Machine-learning estimates, not calculations

crystal	functional	remark	work of separation [J/m²]
orthorhombic YSi (001) on tetragonal TaO₂ (100)	estimated r²SCAN+rVV10	-	1.28
cubic PbTe (100) on cubic Mg₃NF₃ (100)	estimated r²SCAN+rVV10	-	0.43
Fm-3m Mg2Si(111) on Fm-3m Na2O(110)	estimated r²SCAN+rVV10	-	1.43
I4/mmm MoSi2(001) on P42/mnm MgTa2O6(100)	estimated r²SCAN+rVV10	this method failed a lab check: work of separation	1.38
Ce (001)/B-terminated aluminium diboride-structured TiB₂ (0001) interface	estimated r²SCAN+rVV10	this method has passed no lab check, and failed one on pairs that react	5.1
orthorhombic SnWO₄ (010) on orthorhombic TaVO₅ (100)	estimated r²SCAN+rVV10	-	0.28
cubic CdSe (111)A on rhombohedral Bi₂Te₂S (0001)	estimated r²SCAN+rVV10	-	0.31
P6/mmm MgB2(10-11) on P63/mmc Na3Sb(0001)	estimated r²SCAN+rVV10	this method failed a lab check: work of separation	0.73
Fm-3m ScAs(100) on Fm-3m K2Se(110)	estimated r²SCAN+rVV10	this method failed a lab check: work of separation	0.54
cubic LaSn₃ (100) on monoclinic Ag₂SiS₃ (001)	estimated r²SCAN+rVV10	this method failed a lab check: work of separation	1.18
tetragonal MoSi₂ (001) on orthorhombic TiB (101)	estimated r²SCAN+rVV10	-	4.38
monoclinic ZrSe₃ (001) on monoclinic Cu₂SiSe₃ (010)	estimated r²SCAN+rVV10	-	0.34